Estimated by a model fitted to DFT

With estimated r2SCAN+rVV10, we obtain for Pd (100)/bcc W (100) a work of separation of 5.23 J/m².